Task: estimate the ML-r²SCAN result for one silicon and one strontium atom with their lattice sites swapped in Sr2SiO4 (P2_1/c, No. 14) (charge: 0).
Answer: total energy change on exchanging the positions of two nearby atoms 7.45 eV

Task: estimate the ML-r²SCAN result for Ni and Hf on each other's sites in Hf3Ni20B6 (Fm-3m) (charge: 0).
Answer: total energy change on exchanging the positions of two nearby atoms 1.66 eV

Q: What does ML-r²SCAN+rVV10 give for Mo and W on each other's sites in W3MoSe8 (P-6m2) (charge: 0)?
A: The total energy change on exchanging the positions of two nearby atoms is -0.04 eV.

Q: What does ML-r²SCAN give for one germanium and one zinc atom with their lattice sites swapped in BaZnGe (P6_3/mmc, No. 194) (charge: 0)?
A: The total energy change on exchanging the positions of two nearby atoms is 0.80 eV.